Properties predicted by machine learning (not simulated directly)

ML-DFT-HSE06 run on calcium lanthanum rhodium sulfide CaLa2RhS6 (P2_1/c) finished: predicted band-gap energy = 0.50 eV